Approximate values from a learned model for possibly hypothetical materials.

[ML-r2SCAN+U] La₂MnSnO₆ [Fm3̄m]: estimated band gap with spin-orbit coupling = 2.31 eV
[ML-r2SCAN] Sc₃RhGaAl₂Mg₂ [P1̄]: longitudinal sound speed = 5.96 km/s
[ML-r2SCAN+rVV10] Sc₂Pt₂SnTe [I4̄2d]: vibrational free energy (50 K) = 28.5 meV/atom
[ML-r2SCAN] Tm₂NiIn₈ [P4/mmm] (remark: probably metallic, and in good metals electrons carry most of the heat): minimum lattice thermal conductivity = 0.505 W/(m K)
[ML-r2SCAN] SrAu₂F₈ [I4̄]: isochoric specific heat at 298 K = 0.367 J/(g K)
[ML-r2SCAN] YPtAg [P1̄]: reflectance (633 nm) = 48.1 %
[ML-r2SCAN] U6Ni4Pd2Pt3 [P4/mbm]: elastic constant (C13) = 106 GPa
[ML-r2SCAN+U] Ba2HfVCrF12 [Cc]: highest longitudinal phonon frequency at gamma = 608 cm-1
[ML-r2SCAN] ordered Zn₀.₅Cd₀.₅Ga₂TeS₃ [P2₁]: vibrational free energy (50 K) = 35.1 meV/atom
[ML-r2SCAN] Ti₈Zn₈Ni₂Pt₃Rh₃ [R3]: states at Fermi level = 0.553 per eV per atom
[ML-r2SCAN+U] Sm2MnInO6 [P21/c]: distance to the next conduction band of its spin = 0.20 eV
[ML-r2SCAN] SrFeVO₅ [P2₁]: cohesive energy = 5.71 eV/atom
[ML-r2SCAN] HgZn6O7 [C2221]: distance to the next conduction band = 3.57 eV
[ML-r2SCAN shifted to the HSE06 gap] HgGeN2 [I-42d]: refractive index at 589 nm (across c) = 2.90
[ML-r2SCAN+rVV10] CsY2AsTe2 [P63/mmc]: density = 5.30 g/cm³
[ML-HSE06] SrNiZnF₆ [Imma]: electronic polarisability = 8.5 Å³ per formula unit
[ML-r2SCAN] MgTi₂Ir₃ [P3̄m1]: density = 13.1 g/cm³
[ML-r2SCAN] AsAuO [P4/nmm]: elastic constant (C44) = 1.4 GPa
[ML-r2SCAN+U] manganese metagermanate [Pbcn], (001) slab: filled surface states above valence top = 0.297 eV
[ML-r2SCAN] SrZn(CO₃)F₂ [P6₃/m]: refractive index = 1.636
[ML-r2SCAN] Ba2Li3P [Pmm2]: elastic constant (C13) = 7 GPa
[ML-r2SCAN+rVV10] BiInS₂ [Cmcm]: interband ε2 (0.5 eV) = 5.7
[ML-r2SCAN] BaCuOSe [P4/nmm]: interband ε2 (2 eV) = 1.17
[ML-r2SCAN+rVV10] film of orthorhombic ZnSb(100) on tetragonal ZrO₂(100): shortest distance across = 1.95 Å
[ML-r2SCAN+rVV10 with HSE06 band edges] I4/mcm W5Si3(110) on P31c Si3N4(10-10) (remark: this method failed a lab check): hole barrier = 2.28 eV
[ML-DD-RSH-CAM] Ba₃(BO₃)As [P6₃/mmc], silicon atom occupying a boron lattice site (Si_B) (remark: further charges may be stable): transition level below conduction band (+1/0) = 1.82 eV
[ML-r2SCAN] Sr2Pd3AgAl4 [P-4m2]: highest plasma frequency = 5.30 eV
[ML-r2SCAN] Tl₂PuO₄ [Pbam]: estimated band gap with spin-orbit coupling = 0.71 eV
[ML-r2SCAN] Mg₄Co₇Ge [P3̄m1]: net moment = 0.806 μB per atom
[ML-r2SCAN] MgHf₂Pt₃ [Imma]: net moment = 0.000 μB per atom
[ML-r2SCAN+rVV10] C3H5NO [Pmn21], (011) surface: estimated gap at face = 4.51 eV
[ML-r2SCAN] Mn8GaCoRu2 [Fmm2]: lowest plasma frequency = 1.61 eV